Please note that all values here are machine-learned estimates of the indicated method's results, not actual calculations or measurements. Some random noise has been added.

For the work of separation for the La(111)/TaC(110) (rock salt structure) boundary decorated with 10.7 atoms of O per square nanometre (remark: not checked against measurements), the surrogate r2SCAN value is 1.1 J/m².
Modelling Os(0001) in contact with BeO(11-20) (wurtzite structure) across an interface containing 6.2e14 P atoms per square centimetre (remark: this method failed a lab check: a work of adhesion's change between two substrates) with surrogate r2SCAN+rVV10, one finds that the work of separation is 0.4 J/m².
As for the Pd(001)/rutile-type RuO2(110) interface after the addition of 7.1 atoms/nm² of B (remark: not checked against measurements), the separation energy per unit area (after relaxation, impurity kept on the side that minimizes the energy) with surrogate r2SCAN comes out at about 1.97 J/m².
The work of separation (relaxed, with the impurity staying on whichever surface gives the lower energy) that surrogate r2SCAN+rVV10 assigns to the Ag(111)/rhombohedral perovskite-type LaAlO3(10-14) stack with 1/4 ML of Cl between the layers (remark: this method failed a lab check: a work of adhesion's change between two substrates) is 0.6 J/m².
For the interfacial work of separation (both surfaces relaxed, impurity retained by the one that binds it more strongly) for the Mo(110)/LaScO3(010) (orthorhombic perovskite structure) junction incorporating N at 9.2 atoms per nm² (remark: not checked against measurements), the surrogate r2SCAN value is 0.52 J/m².
[surrogate r2SCAN+rVV10] The separation energy per unit area (after relaxation, impurity kept on the side that minimizes the energy) for an overlayer of Pt3Sn(111) on litharge-type PbO(001) with 7.6 Cl atoms per square nanometre at the buried interface (remark: this method failed a lab check: a work of adhesion's change between two substrates) is 0.67 J/m2.
The value we adopt for the surrogate r2SCAN+rVV10 work of separation (relaxed separated slabs minus the joined interface, per unit area, with the impurity on its preferred side) of CoAl(110) bonded to MgO(001) (rock salt structure) with a sheet density of 3.8e14 O atoms per cm² in between (remark: this method failed a lab check: a work of adhesion's change between two substrates) is 0.72 J/m².
Surrogate r2SCAN+rVV10 puts the impurity-modified work of separation for rock salt-type TiN(110) coated with Pd(111), with Cl impurities at 7.9e14 cm⁻² at the boundary (remark: this method has passed no lab check, and failed one on pairs that react) at 0.8 J/m².
The surrogate r2SCAN value of the impurity-modified work of separation for B-type pentoxide-type Nb2O5(111) covered first with 1.4e15 atoms/cm² of F and then with Pt(111) (remark: not checked against measurements) is 0.7 J/m2.
The surrogate r2SCAN prediction for the work of adhesion (energy per area to part the interface into relaxed surfaces, leaving the impurity where the energy is lower) of the interface between K(110) and TaN(110) (rock salt structure) containing an amount of Al equivalent to 1.67 ML (remark: not checked against measurements) is 0.98 J/m².
Next is the CoAl(110)-on-Hf-ended HfB2(0001) (aluminium diboride structure) interface carrying H at an areal density of 4.7 nm^-2 (remark: not checked against measurements), where surrogate r2SCAN puts the relaxed work of separation at 3.4 J/m2.
This section concerns the Bi(0001)-on-Mo2C(111) (ζ-Fe2N structure) interface carrying a sheet density of 6.1e14 H atoms per cm² (remark: not checked against measurements), whose relaxed adhesion energy (work per area to split the interface, minimized over which surface keeps the impurity) in surrogate r2SCAN is 0.8 J/m2.
Surrogate r2SCAN+rVV10 puts the work of separation for Li(110) bonded to anti-CdI2-type Ta2C(0001) with N impurities at 1.0e15 cm⁻² in between (remark: this method has passed no lab check, and failed one on pairs that react) at about 3.8 J/m2.
According to surrogate r2SCAN, the film-substrate work of separation (including relaxation, with the impurity remaining on the surface where it is more stable) for the W(110)/Mn5Si3-type Ti5Si3(10-10) junction incorporating S at a dose of 5.9e14 cm^-2 (remark: not checked against measurements) equals 1.8 J/m2.
For reference, the surrogate r2SCAN relaxed work of separation for a layer of Cd(0001) on a substrate of B-ended aluminium diboride-type ScB2(11-21) with Mg at 3.6 atoms per nm² sandwiched between them (remark: not checked against measurements) is 1.2 J/m2.
